None of the values below was calculated or measured; each is a machine-learned estimate of what the named method would yield. Some random noise has been added.

Modelling interstitial scandium at the interface of Ge (001) with an overlayer of SrSi (remark: an idealized interface) with ML-r2SCAN, one finds that the solute segregation energy (energy with the dopant at its preferred interface site less that with it in the semiconductor) is about -1.6 eV.
As for the complex formed when an interstitial nickel atom joins a vacancy with four Sb on neighbouring lattice sites in Ge, the interstitial binding energy (relative to the existing neutral cluster and a distant neutral interstitial, positive if bound) with ML-HSE06 comes out at 2.3 eV.
For the carbon–titanium complex (C_O–Ti_Al) in rhombohedral LAO, the ML-HSE06 binding energy of the complex (neutral defects, isolated defects minus complex) is 4.0 eV.
The ML-HSE06 value of the binding energy of the complex (> 0 is attractive) for neutral defects for the Be-Fe pair (Be_Zr–Fe_i) in monoclinic ZrO2 is 5.5 eV.
For reference, the ML-r2SCAN bulk-to-interface transfer energy (dopant energy at the best interface site minus that in the semiconductor) for a substitutional arsenic atom at the interface that Ge (110) forms with EuSi$_2$ (remark: an idealized interface) is -1.8 eV.
Modelling the B_i–S_i pair in rutile titanium dioxide with ML-HSE06, one finds that the binding energy (positive if they attract) (between neutral defects) is about 1.50 eV.
Evaluating the best-site segregation energy for aluminum occupying one Si site at the SiGe (001) face beneath a layer of Y$_2$In (remark: an idealized interface) with ML-r2SCAN gives -1.1 eV.
For a film of Cd (0001) on ReB$_2$ (10$\bar{1}$0) (rhenium diboride type) with 1.2e15 manganese atoms per square centimetre at the interface (remark: not checked against measurements), the relaxed separation work (lower of the values for leaving the impurity on the film or on the substrate) at the ML-r2SCAN level of theory is 2.75 J/m^2.
Within ML-r2SCAN+rVV10, the work of separation after relaxation for Ru (0001) in contact with HfO$_2$ (001) (baddeleyite structure) across an interface containing 1.1e15 chlorine atoms per square centimetre (remark: this method failed a lab check: a work of adhesion's change between two substrates) comes to about 0.6 J/m^2.
ML-HSE06 puts the complex binding energy (positive = bound) for neutral defects for a complex of S in an interstitial position and Au on the Ga site in beta-Ga$_2$O$_3$ (#12) at 2.4 eV.
Result for a pair of adjacent defects in MoTe$_2$ monolayer comprising a single scandium adatom and an adsorbed nickel atom (remark: all defects neutral), ML-HSE06 level, defect-pair binding energy: 1.67 eV.
With exchange and correlation described by ML-HSE06, the association energy for neutral pair from neutral constituents (isolated defects minus complex) for Al on Ge's site next to interstitial Zn in zinc-blende SiGe (F-43m, an ordered alloy) is 1.3 eV.
With exchange and correlation described by ML-r2SCAN, the segregation energy (energy change on moving the dopant from inside the semiconductor to its most stable interface site) for nitrogen occupying one Si site in the interfacial region of Sb/SiGe (110) (remark: an idealized interface) is about -0.85 eV.
Modelling a pair made of a beryllium dopant on a silicon site and a palladium dopant on a germanium site (BeSi–PdGe) in zinc-blende SiGe (atomically ordered alloy) with ML-HSE06, one finds that the complex binding energy (isolated defects minus complex) for neutral defects is about 0.8 eV.
When an interstitial W atom next to Bi incorporated on the O sublattice (W_{i}–Bi_{O}) in cubic Y2O3 (Ia-3, cubic) is treated with ML-HSE06, the complex binding energy (neutral defects, isolated defects minus complex) is 3.0 eV.
The ML-r2SCAN value of the interface segregation energy (lowest-energy interface site minus semiconductor bulk site) for an extra chlorine atom between lattice sites placed at the TiCu-on-Si (001) interface (remark: an idealized interface) is -3.86 eV.
